# ML estimates for possibly hypothetical materials

ML-r²SCAN run on a-Ge20La42Se38 (remark: a learned potential made the glass) finished: static dielectric constant ε_0 = 24
ML-r²SCAN run on a-Ti0.77Al0.16Hf0.07O1.92 (remark: a learned potential made the glass) finished: static dielectric constant ε_0 = 26
ML-r²SCAN run on a-Zr0.41Al0.26Hf0.19Y0.14OxNy (N/(N+O) = 0.45) (remark: a learned potential made the glass) finished: static dielectric constant ε_0 = 22
ML-r²SCAN run on amorphous Si92In8 oxynitride with 59% N (remark: a learned potential made the glass) finished: static dielectric constant ε_0 = 8
ML-r²SCAN run on amorphous Hf45P38Ti17 oxide (remark: a learned potential made the glass) finished: static dielectric constant ε_0 = 12
ML-r²SCAN run on a-Ta0.5Ti0.31Nb0.19O2.345 (remark: a learned potential made the glass) finished: static dielectric constant ε_0 = 23
ML-r²SCAN run on amorphous Ta60Bi24Ba16 oxide (remark: a learned potential made the glass) finished: static dielectric constant ε_0 = 20
ML-r²SCAN run on a-Si0.56P0.42Ca0.02OxNy (N/(N+O) = 0.35) (remark: a learned potential made the glass) finished: static dielectric constant ε_0 = 5.6